Task: estimate the ML-r2SCAN meta-GGA result for Y2ScHfFe4 (P2/m) (remark: probably metallic, and in good metals electrons carry most of the heat).
Answer: minimum phonon thermal conductivity 0.670 W/m·K

Task: estimate the ML-r2SCAN meta-GGA result for CaMgSi (P4/nmm).
Answer: reflectivity for light of wavelength 450 nm 54.4 %

Q: What does ML-r2SCAN meta-GGA give for MoMn2Rh9 (P4/mmm)?
A: The net spin moment is 0.001 Bohr magnetons per atom.

Task: estimate the ML-r2SCAN+rVV10 result for TiS2O5 (C2/c).
Answer: mass-specific isochoric heat capacity at 298 K 0.714 J g⁻¹ K⁻¹

Q: What does ML-r2SCAN meta-GGA give for Hf6VFe8Ru8Rh (P4mm)?
A: The elastic modulus c13 is 143 GPa.

Task: estimate the ML-r2SCAN+rVV10 result for K4Zn2Sn2Sb2S11 (P-1).
Answer: estimated Eg^SOC 2.19 eV

Q: What does ML-r2SCAN meta-GGA give for Ca2Zn3Pt2Ga (Cm)?
A: The wavelength of the dip in R(λ) is 450 nm.

Task: estimate the ML-r2SCAN meta-GGA result for La2InAlO6 (P21/c).
Answer: elastic modulus c13 128 GPa